Surrogate-model predictions

film of hexagonal Co(10$\bar{1}$1) on tetragonal NbAs(103) / estimated r²SCAN+rVV10 / interfacial work of separation 2.84 J/m²
film of cubic Mo(110) on orthorhombic Pt$_2$Ge$_3$(100) / estimated r²SCAN+rVV10 / interfacial work of separation 3.57 J/m²
Fd-3m ZnFe2O4(111) on Cmc21 Ge2ON2(100) / estimated r²SCAN+rVV10 / interfacial work of separation 2.52 J/m²
film of hexagonal LaZn$_5$(11$\bar{2}$1) on orthorhombic CaTi$_2$O$_4$(010) / estimated r²SCAN+rVV10 / interfacial work of separation 1.71 J/m²
film of orthorhombic Co$_2$Si(001) on monoclinic MgWO$_4$(110) / estimated r²SCAN+rVV10 (remark: this method failed a lab check: work of separation) / interfacial work of separation 1.27 J/m²
film of trigonal Co$_2$AlSi$_2$(01$\bar{1}$1) on cubic PbSe(100) / estimated r²SCAN+rVV10 (remark: this method failed a lab check: work of separation) / interfacial work of separation 0.94 J/m²
film of hexagonal BaAgP(10$\bar{1}$0) on cubic GaSb(110) / estimated r²SCAN+rVV10 / interfacial work of separation 0.76 J/m²
Pmmn Cu3Al(100) on P63/mmc NiAs(10-10) / estimated r²SCAN+rVV10 / interfacial work of separation 1.95 J/m²
film of orthorhombic PbCl$_2$(100) on cubic ZnS(110) / estimated r²SCAN+rVV10 / interfacial work of separation 0.4 J/m²
film of cubic Au(100) on trigonal CaZn$_2$As$_2$(10$\bar{1}$1) / estimated r²SCAN+rVV10 (remark: this method failed a lab check: work of separation) / interfacial work of separation 1.27 J/m²
Mg(0001)/rock salt-type ZrC(110) / estimated r²SCAN+rVV10 (remark: this method has passed no lab check, and failed one on pairs that react) / interfacial work of separation 2.72 J/m²
film of hexagonal Hf(0001) on cubic NaCl(110) / estimated r²SCAN+rVV10 (remark: this method failed a lab check: work of separation) / interfacial work of separation 0.77 J/m²
film of tetragonal RuO$_2$(100) on tetragonal Pd$_4$Se(110) / estimated r²SCAN+rVV10 / interfacial work of separation 2 J/m²
Im-3m Mo(110) on I4/mcm Hf2Si(101) / estimated r²SCAN+rVV10 / interfacial work of separation 4.08 J/m²
film of cubic BaSe(100) on orthorhombic Ca$_2$Si(100) / estimated r²SCAN+rVV10 / interfacial work of separation 0.91 J/m²
film of tetragonal Y$_2$BiO$_2$(101) on orthorhombic Cu$_2$GeTe$_3$(121) / estimated r²SCAN+rVV10 / interfacial work of separation 1.27 J/m²